Surrogate-model predictions

## 4H-SiC (space group P63mc), Ge on C's site next to interstitial Be
estimated HSE06 results
remark: shallow levels aren't counted
transition level above valence band (+2/0): 2.07 eV

## polar orthorhombic HfO2, migration of the B interstitial, triply negative
estimated r²SCAN results
migration barrier: 1.39 eV

## wurtzite GaN (space group P63mc), interstitial Ga next to interstitial H
ML-estimated HSE06 results
remark: shallow levels aren't counted
transition level above valence band (+4/+2): 0.91 eV